Machine-learning estimates, not calculations

| Crystal | Space group | System | Method | Remark | Result |
|---|---|---|---|---|---|
| HfSiO4 | I41/amd | As on O's site next to B on Si's site | estimated HSE06 | shallow levels aren't counted | charge-state transition level (5+/4+) referenced to the VBM 0.04 eV |
| MgO (magnesium oxide) | - | pair made of indium incorporated on the magnesium sublattice and sulfur incorporated on the oxygen sublattice | ML-HSE06 | shallow levels aren't counted | charge-state transition level (3+/+) referenced to the VBM 0.04 eV |
| HfO2 | Pca21 | In on Hf's site next to N on O's site | ML-HSE06 | shallow levels aren't counted | charge-state transition level (3+/2+) referenced to the VBM 1.31 eV |
| monoclinic zirconia | - | pair made of barium incorporated on the zirconium sublattice and silicon incorporated on the oxygen sublattice | ML-predicted HSE06 | shallow levels aren't counted | charge-state transition level (2-/3-) referenced to the VBM 4.1 eV |
| beta-Ga2O3 | C2/m | As on O's site next to Ti on Ga's site | ML-estimated HSE06 | shallow levels aren't counted | charge-state transition level (+/0) referenced to the VBM 2.08 eV |
| A-type lanthanum oxide | - | pair made of tantalum incorporated on the lanthanum sublattice and a vacant oxygen site | ML-predicted HSE06 | shallow levels aren't counted | charge-state transition level (3+/2+) referenced to the VBM 3.92 eV |
| bixbyite yttrium oxide | - | pair made of zirconium incorporated on the yttrium sublattice and a lithium interstitial | ML-estimated HSE06 | shallow levels aren't counted | charge-state transition level (2+/+) referenced to the VBM 4.81 eV |
| 3C-silicon carbide | F4̄3m, No. 216 | pair made of arsenic incorporated on the carbon sublattice and boron incorporated on the silicon sublattice | surrogate HSE06 | shallow levels aren't counted | charge-state transition level (+/0) referenced to the VBM 0.1 eV |
| cubic boron arsenide | F4̄3m, No. 216 | pair made of arsenic on the boron site and nitrogen incorporated on the arsenic sublattice | ML-HSE06 | shallow levels aren't counted | charge-state transition level (0/-) referenced to the VBM 1.61 eV |
| rutile germanium dioxide | P4₂/mnm, No. 136 | pair made of a carbon interstitial and a copper interstitial | ML-HSE06 | shallow levels aren't counted | charge-state transition level (+/0) referenced to the VBM 3.46 eV |
| corundum (alumina) | - | pair made of niobium incorporated on the aluminum sublattice and silicon incorporated on the aluminum sublattice | ML-HSE06 | shallow levels aren't counted | charge-state transition level (3+/2+) referenced to the VBM 3.32 eV |
| c-indium oxide | - | pair made of molybdenum incorporated on the indium sublattice and scandium incorporated on the indium sublattice | ML-HSE06 | shallow levels aren't counted | charge-state transition level (2+/+) referenced to the VBM 2.39 eV |
| zinc-blende GaAs | F-43m | As on Ga's site next to interstitial Li | ML-predicted HSE06 | shallow levels aren't counted | charge-state transition level (+/-) referenced to the VBM 1.32 eV |
| Si (silicon) | - | pair made of a carbon interstitial and a copper interstitial | ML-estimated HSE06 | shallow levels aren't counted | charge-state transition level (+/0) referenced to the VBM 0.45 eV |
| ZnO (zinc oxide) | - | pair made of hafnium incorporated on the zinc sublattice and nitrogen incorporated on the oxygen sublattice | ML-predicted HSE06 | shallow levels aren't counted | charge-state transition level (2+/+) referenced to the VBM 0.09 eV |
| ordered Hf₀.₅Zr₀.₅O₂ | Pc, No. 7 | pair made of tungsten incorporated on the hafnium sublattice and a nitrogen interstitial, atomically ordered alloy | ML-estimated HSE06 | shallow levels aren't counted | charge-state transition level (+/0) referenced to the VBM 3.41 eV |
| wurtzite AlN | P63mc | Ag on Al's site next to Mn on Al's site | surrogate HSE06 | shallow levels aren't counted | charge-state transition level (2-/3-) referenced to the VBM 3.59 eV |
| zinc-blende GaSb | F-43m | O on Sb's site next to interstitial vanadium (V, which isn't a vacancy) | surrogate HSE06 | shallow levels aren't counted | charge-state transition level (2+/0) referenced to the VBM 0.06 eV |
| GaN (gallium nitride) | - | pair made of potassium incorporated on the gallium sublattice and a copper interstitial | surrogate HSE06 | shallow levels aren't counted | charge-state transition level (0/-) referenced to the VBM 1.56 eV |
| InP (indium phosphide) | - | pair made of cadmium incorporated on the indium sublattice and antimony incorporated on the indium sublattice | ML-HSE06 | shallow levels aren't counted | charge-state transition level (+/0) referenced to the VBM 1.11 eV |
| InGaZnO4 | P2/m | Fe on Ga's site next to Nb on Zn's site, an ordered alloy | estimated HSE06 | shallow levels aren't counted | charge-state transition level (3+/2+) referenced to the VBM 1.65 eV |
| diamond (carbon) | - | pair made of bismuth on a lattice site and a hydrogen interstitial | estimated HSE06 | shallow levels aren't counted | charge-state transition level (+/0) referenced to the VBM 1.75 eV |
| anatase TiO2 | I41/amd | Y on Ti's site next to interstitial vanadium (V, which isn't a vacancy) | ML-estimated HSE06 | shallow levels aren't counted | charge-state transition level (0/-) referenced to the VBM 3.48 eV |
| ZnTe (zinc telluride) | - | pair made of chlorine incorporated on the tellurium sublattice and a carbon interstitial | estimated HSE06 | shallow levels aren't counted | charge-state transition level (0/-) referenced to the VBM 1.09 eV |